Rough figures, taken from calculations and perturbed at random

approximate HSE06 predicts that a nearest-neighbor pair of a H_i interstitial and a vacancy on the Hf site in monoclinic HfO2 (remark: the host may rearrange around v_Hf–H_i(0); the host may rearrange around v_Hf(0)) has a E_B (neutral) of 4.91 eV. approximate HSE06 gives the Hf_Al-Si_Al pair in corundum (Al2O3) an energy lowering upon pairing, Hf_Al(+1) + Si_Al(-1) → Hf_Al–Si_Al(0) of 2.54 eV. approximate HSE06 gives the nearest-neighbour pair of the C_Si substitutional defect and Cl on the C sublattice in 4H-SiC (remark: C_Si–Cl_C can rearrange into a lower defect) a binding energy for E_F pinned at mid-gap of 2.25 eV. approximate HSE06 predicts that the nearest-neighbour pair of N at a site normally held by O and Ga at a site normally held by Si in α-quartz SiO2 has a fixed-charge binding energy (q = 0) of 0.93 eV. approximate HSE06 gives a complex of calcium at a gallium site and silicon substituting for gallium in β-Ga2O3 a binding energy for Ca_Ga(-1) + Si_Ga(+1) → Ca_Ga–Si_Ga(0) of 0.67 eV.